Estimates, from a fitted model

For each compound: ML-estimated band gap [eV]; ML-estimated volume per atom V₀ [Å³]; ML-estimated thermal conductivity [W/(m K)]; ML-estimated bulk modulus [GPa]; ML-estimated Debye temperature [K]
Cs1.54Rb0.46Sn2Hg3S8: 2.54, 29, 0.450, 21, 150
TmBr3: 5.11, 34, 1.31, 17, 140
cubic Cd0.97Zn0.03O (Fm-3m): 2.49, 12.9, 5.9, 150, 350
La7.96Er0.04Sb2S15: 2.20, 25, 0.84, 60, 270
PrLa3Se6: 1.51, 27, 0.97, 66, 230
K3Ce0.02Y0.98P2O8: 7.61, 14.7, 1.88, 54, 420
Ca3SnS: 0.81, 28, 1.39, 48, 330
AgCrHfS4: 1.31, 20, 1.02, 77, 240
YGaN2: 3.23, 13.7, 8.5, 150, 460
Sr4InAgSe6: 2.21, 27, 0.65, 46, 220
La1.95Nd0.05NiO4: 3.76, 13.5, 2.67, 130, 390
Bi1.94Eu0.06O3: 2.98, 16.6, 1.14, 61, 230
KGaS2: 3.65, 25, 2.77, 31, 250
CuBi2Se4: 0.36, 26, 0.59, 44, 160
Ca7Ta2NbSe4N7: 1.98, 18.2, 2.31, 78, 340
Te0.1Mn0.9O: 2.91, 12.1, 3.21, 130, 440